Estimated by a model fitted to DFT

At the ML-r2SCAN+rVV10 level, trigonal SrMg<sub>2</sub>Bi<sub>2</sub>(0001) covered by tetragonal Pt<sub>3</sub>Ge(211) (remark: this method failed a lab check: work of separation) shows a work of separation per unit area of 1.95 J/m².
According to ML-r2SCAN+rVV10, I41/amd Mo2N(100) on P4/mmm TiAl(110) has a work of separation per unit area of 4.24 J/m².